# Estimates from a network trained on simulations for possibly hypothetical materials

CaSnO₃–LaAlₓY₁₋ₓO₃ (x = 0.5) heterointerface on a (001) SrTiO₃ substrate; an ML model of a dielectric-dependent hybrid with spin–orbit coupling (remark: this method failed a lab check); CBM of LaAl₀.₅Y₀.₅O₃ relative to CaSnO₃ 2.40 eV
β-(AlₓGa₁₋ₓ)₂O₃ (x = 0.375)–β-(AlₓGa₁₋ₓ)₂O₃ (x = 0.75) heterointerface on a (010) β-AlGaO₃ substrate; an ML model of a dielectric-dependent hybrid with spin–orbit coupling (remark: this method failed a lab check); CBM of β-Al₁.₅Ga₀.₅O₃ relative to β-Al₀.₇₅Ga₁.₂₅O₃ 0.74 eV
La0.5Bi0.5Al0.75Sc0.25O3/Ba0.5Pb0.5SnO3 on PbHfO3(001); an ML model of a dielectric-dependent hybrid with spin–orbit coupling (remark: this method failed a lab check); CBM of Ba₀.₅Pb₀.₅SnO₃ relative to La₀.₅Bi₀.₅Al₀.₇₅Sc₀.₂₅O₃ -1.39 eV
LaInO₃–SrZrO₃ heterointerface on a (001) BaZrO₃ substrate; an ML model of a dielectric-dependent hybrid with spin–orbit coupling (remark: this method failed a lab check); CBM of SrZrO₃ relative to LaInO₃ 0.61 eV
β-Al0.5Ga1.5O3/β-Al1.25In0.25Ga0.5O3 on β-In0.25Ga1.75O3(010); an ML model of a dielectric-dependent hybrid with spin–orbit coupling (remark: this method failed a lab check); CBM of β-Al₁.₂₅In₀.₂₅Ga₀.₅O₃ relative to β-Al₀.₅Ga₁.₅O₃ 0.30 eV
β-In0.5Ga1.5O3/β-AlIn0.25Ga0.75O3 on β-Al0.5In0.25Ga1.25O3(010); an ML model of a dielectric-dependent hybrid with spin–orbit coupling (remark: this method failed a lab check); CBM of β-AlIn₀.₂₅Ga₀.₇₅O₃ relative to β-In₀.₅Ga₁.₅O₃ 1.09 eV
β-In0.25Ga1.75O3/β-Al0.75In0.5Ga0.75O3 on β-In0.25Ga1.75O3(−201); an ML model of a dielectric-dependent hybrid with spin–orbit coupling (remark: this method failed a lab check); CBM of β-Al₀.₇₅In₀.₅Ga₀.₇₅O₃ relative to β-In₀.₂₅Ga₁.₇₅O₃ 0.31 eV
KₓAg₁₋ₓTaO₃ (x = 0.5)–YLuO₃ heterointerface on a (001) AgTaO₃ substrate; an ML model of a dielectric-dependent hybrid with spin–orbit coupling (remark: this method failed a lab check); CBM of YLuO₃ relative to K₀.₅Ag₀.₅TaO₃ 3.15 eV
PbTiO₃–KNbO₃ heterointerface on a (001) Sr₀.₅Pb₀.₅Zr₀.₂₅Sn₀.₇₅O₃ substrate; an ML model of a dielectric-dependent hybrid with spin–orbit coupling (remark: this method failed a lab check); CBM of KNbO₃ relative to PbTiO₃ -0.39 eV
β-Al0.5Ga1.5O3/β-Al1.25In0.25Ga0.5O3 on β-AlIn0.25Ga0.75O3(−201); an ML model of a dielectric-dependent hybrid with spin–orbit coupling (remark: this method failed a lab check); CBM of β-Al₁.₂₅In₀.₂₅Ga₀.₅O₃ relative to β-Al₀.₅Ga₁.₅O₃ 0.45 eV
AgNbO₃–Y₀.₅Bi₀.₅Al₀.₂₅Sc₀.₇₅O₃ heterointerface on a (001) GdScO₃ substrate; an ML model of a dielectric-dependent hybrid with spin–orbit coupling (remark: this method failed a lab check); CBM of Y₀.₅Bi₀.₅Al₀.₂₅Sc₀.₇₅O₃ relative to AgNbO₃ 2.01 eV
β-In0.25Ga1.75O3/β-Al1.25Ga0.75O3 on β-In0.25Ga1.75O3(001); an ML model of a dielectric-dependent hybrid with spin–orbit coupling (remark: this method failed a lab check); CBM of β-Al₁.₂₅Ga₀.₇₅O₃ relative to β-In₀.₂₅Ga₁.₇₅O₃ 1.14 eV
BaZrₓTi₁₋ₓO₃ (x = 0.75)–LaScO₃ heterointerface on a (001) PbHfO₃ substrate; an ML model of a dielectric-dependent hybrid with spin–orbit coupling (remark: this method failed a lab check); CBM of LaScO₃ relative to BaZr₀.₇₅Ti₀.₂₅O₃ 1.91 eV
AgNbO₃–KTaO₃ heterointerface on a (001) NdGaO₃ substrate; an ML model of a dielectric-dependent hybrid with spin–orbit coupling (remark: this method failed a lab check); CBM of KTaO₃ relative to AgNbO₃ 0.62 eV
PbHfₓSn₁₋ₓO₃ (x = 0.75)–KNbO₃ heterointerface on a (001) SrSnO₃ substrate; an ML model of a dielectric-dependent hybrid with spin–orbit coupling (remark: this method failed a lab check); CBM of KNbO₃ relative to PbHf₀.₇₅Sn₀.₂₅O₃ -1.14 eV
CaₓPb₁₋ₓHfO₃ (x = 0.5)–BaₓCa₁₋ₓZrO₃ (x = 0.5) heterointerface on a (001) LaScO₃ substrate; an ML model of a dielectric-dependent hybrid with spin–orbit coupling (remark: this method failed a lab check); CBM of Ba₀.₅Ca₀.₅ZrO₃ relative to Ca₀.₅Pb₀.₅HfO₃ -0.33 eV